Surrogate-model predictions

Migration of the vanadium interstitial in cubic zinc telluride ZnTe (No. 216) (zinc-blende, doubly positive) was studied in ML-predicted DFT-r2SCAN, where its migration barrier equals 1.24 eV.
Within ML-predicted HSE06, the 0 state of Fe in interstitial configuration in Al2O3 (C2/m) (θ-phase) is found to have an activation energy for migration of 0.16 eV.
Within estimated r2SCAN, the -2 state of the interstitial S atom in CaF2 (fluorite-type) is found to have an energy barrier for diffusion (excluding formation) of 1.02 eV.
Mo substituting Si and migrating via a Si vacancy in fluorite-type NiSi2 was studied in ML-r2SCAN, where its migration barrier equals 2.08 eV.